Task: estimate the ML-r2SCAN, quasi-harmonic to first order result for the Y-Nb-Zn compound YNb2Zn (Imma, no. 74).
Answer: mean linear thermal expansion coefficient at 300 K from r2SCAN 9 ppm/°C

Task: estimate the ML-r2SCAN, quasi-harmonic to first order result for Nb4V4Ga4C3N (Fm-3m).
Answer: mean linear thermal expansion coefficient at 300 K from r2SCAN 7 ppm/°C

Q: What does ML-r2SCAN, quasi-harmonic to first order give for Ni3VTe2S2 (Cmm2, no. 35)?
A: The mean linear thermal expansion coefficient at 300 K from r2SCAN is 12 ppm/°C.

Q: What does ML-DFT (r2SCAN) give for U4Mn2V15Ga10Mo3C6 (P4mm)?
A: The average linear thermal expansion coefficient at 300 K is 8 ppm/°C.

Q: What does ML-DFT (r2SCAN) give for titanium carbide (Ti2C) (P-3m1, no. 164)?
A: The average linear thermal expansion coefficient at 300 K is 6 ppm/°C.

Task: estimate the ML-r2SCAN, quasi-harmonic to first order result for the Zr-Zn compound ZrZn (P4/nmm, no. 129).
Answer: mean linear thermal expansion coefficient at 300 K from r2SCAN 11 ppm/°C

Q: What does ML-r2SCAN+rVV10, quasi-harmonic to first order give for Zn2GeO4 (Pnma, no. 62)?
A: The mean linear thermal expansion coefficient at 300 K from r2SCAN is 3 ppm/°C.

Q: What does ML-DFT (r2SCAN) give for ordered K2.5Na0.5OBr (Amm2, no. 38)?
A: The average linear thermal expansion coefficient at 300 K is 31 ppm/°C.

Q: What does ML-DFT (r2SCAN) give for tantalum sulfide (Ta3S4) (P6_3/m, no. 176)?
A: The average linear thermal expansion coefficient at 300 K is 8 ppm/°C.

Task: estimate the ML-r2SCAN+rVV10 result for mercury molybdenum selenide (Hg3Mo8Se16) (R3m, no. 160).
Answer: average linear thermal expansion coefficient at 300 K 9 ppm/°C

Q: What does ML-DFT (r2SCAN) give for ZrTaSeS (Imm2, no. 44)?
A: The average linear thermal expansion coefficient at 300 K is 8 ppm/°C.

Task: estimate the ML-r2SCAN, quasi-harmonic to first order result for Ti5CuTcRh3 (P4/mmm).
Answer: mean linear thermal expansion coefficient at 300 K from r2SCAN 9 ppm/°C

Q: What does ML-DFT (r2SCAN) give for niobium indium silicide (NbInSi) (P4/nmm, no. 129)?
A: The average linear thermal expansion coefficient at 300 K is 11 ppm/°C.

Q: What does ML-DFT (r2SCAN) give for calcium scandium aluminum fluoride (Ca2ScAlF10) (Pbcn, no. 60)?
A: The average linear thermal expansion coefficient at 300 K is 13 ppm/°C.

Task: estimate the ML-r2SCAN, quasi-harmonic to first order result for La8BiS2N4 (P6_3, no. 173).
Answer: mean linear thermal expansion coefficient at 300 K from r2SCAN 10 ppm/°C

Task: estimate the ML-r2SCAN, quasi-harmonic to first order result for the Sc-Mg compound ScMg (P4/nmm, no. 129).
Answer: mean linear thermal expansion coefficient at 300 K from r2SCAN 14 ppm/°C

Task: estimate the ML-DFT (r2SCAN) result for Zr8N8HI8 (Pmm2, no. 25).
Answer: average linear thermal expansion coefficient at 300 K 12 ppm/°C

Task: estimate the ML-DFT (r2SCAN) result for the Zr-Pd compound ZrPd3 (Pm-3m, no. 221).
Answer: average linear thermal expansion coefficient at 300 K 10 ppm/°C

Q: What does ML-DFT (r2SCAN) give for MgSiO3 (C2/c, no. 15)?
A: The average linear thermal expansion coefficient at 300 K is 9 ppm/°C.

Task: estimate the ML-r2SCAN, quasi-harmonic to first order result for tantalum gallium silicide (Ta3GaSi) (Cmmm, no. 65).
Answer: mean linear thermal expansion coefficient at 300 K from r2SCAN 6 ppm/°C

Task: estimate the ML-r2SCAN, quasi-harmonic to first order result for cerium iron gallium silicide (Ce6Fe16Ga7Si) (Fm-3m, no. 225).
Answer: mean linear thermal expansion coefficient at 300 K from r2SCAN 11 ppm/°C

Q: What does ML-r2SCAN, quasi-harmonic to first order give for BiBO3 (P21/c)?
A: The mean linear thermal expansion coefficient at 300 K from r2SCAN is 8 ppm/°C.

Q: What does ML-r2SCAN, quasi-harmonic to first order give for lutetium iron nickel silicide (Lu2FeNi3Si4) (P-4m2, no. 115)?
A: The mean linear thermal expansion coefficient at 300 K from r2SCAN is 10 ppm/°C.

Q: What does ML-r2SCAN, quasi-harmonic to first order give for Na2AgPS4 (I-4, no. 82)?
A: The mean linear thermal expansion coefficient at 300 K from r2SCAN is 20 ppm/°C.